crystal; symmetry; case; functional; remark; result
Cu8HgMn7Se16; P-1; -; ML-r²SCAN+U; -; shear elastic modulus 17 GPa
amorphous Se67La33 oxynitride with 22% N; -; -; ML-DFT (r2SCAN); a learned potential made the glass; estimated electronic band gap taking tail states into account 2.6 eV
CaCu3Si2(11-21) surface; P6/mmm; -; ML-DFT (r2SCAN); -; work function 3.9 eV
Y12Zn6Sn6Sb3As3S10; P2/m; -; ML-r²SCAN+rVV10; -; shear elastic modulus 42 GPa
amorphous Ta51Si22Ti19Ni8 oxide; -; -; ML-DFT (r2SCAN); a learned potential made the glass; energy of formation (E_form) -2.9 eV atom⁻¹
Lu3Zr10Sn20Os4; C2; -; ML-DFT (r2SCAN); -; shear elastic modulus 56 GPa
Co2Sb3Cr(PO4)6; P2/m; -; ML-r²SCAN+U; -; electron effective mass m* 8 m_0
CsLi2NdAs2; P-3m1; -; ML-DFT (r2SCAN); -; formation enthalpy -1.1 eV atom⁻¹
K3Gd(PO4)2(1 0 -1) surface; P21; from the bulk band edges; ML-DFT (r2SCAN); -; ionisation energy 5.3 eV
amorphous Al43Ni28Y16W13 oxide; -; -; ML-DFT (r2SCAN); a learned potential made the glass; static dielectric constant ε0 12
non-crystalline Ge19Sb33Te9Se39 (at.%); -; -; ML-r²SCAN+D3; a learned potential made the glass; estimated band gap (tail states excluded) 1.2 eV
magnesium antimonate (101) covered by tetragonal hafnium oxide (001), fit 3; -; -; ML-r²SCAN+rVV10; this method failed a lab check; work per unit area to separate the interface into two free surfaces 1.6 J/m2
Sr3CaTa2O9; P21/c; -; ML-DFT (r2SCAN); -; electronic contribution to the dielectric constant from r2SCAN 4.0
palladium monogermanide (011) contact to magnesium sulfide (100); -; -; ML-r²SCAN+rVV10 with HSE06 band edges; this method failed a lab check; Schottky barrier height for electrons 1.7 eV
Fe6ZnGe(0001) surface; R-3m; -; ML-DFT (r2SCAN); -; work function 4.5 eV
Ta2Pd(0 0 1) surface; Fmmm; -; ML-DFT (r2SCAN); -; γ_surf 2.2 J/m2
Mg16Sn15SiO48; R3; -; ML-DFT (r2SCAN); -; incompressibility 165 GPa
erbium dihydride in contact with zinc oxide (000-1); -; -; ML-DFT (r2SCAN); -; interfacial energy γ -5.4 J/m2
Rh2Si2Se; P63/mmc; -; ML-r²SCAN+rVV10; -; formation enthalpy -0.5 eV atom⁻¹
BiMgRuO6; P-31c; -; ML-r²SCANh; without LO-TO splitting; highest optical phonon frequency at Γ 688 cm^-1
amorphous As15S18Si16Te51; -; -; ML-hybrid DFT (HSE06); a learned potential made the glass; estimated band gap (tail states excluded) 1.7 eV
PdSeO4; C2/c; C on O's site; ML-r²SCAN with HSE06 band edges; further charges may be stable; transition level ε(+1/0) measured from the VBM 0.8 eV
MgInGaSe4; I-4; -; ML-r²SCAN and r²SCAN+rVV10; -; electronic contribution to the dielectric constant 5.9
In2BiS; R3m; neutral point defect v_S, μ_S at the S-rich limit; ML-DFT (r2SCAN); -; E_form 1.8 eV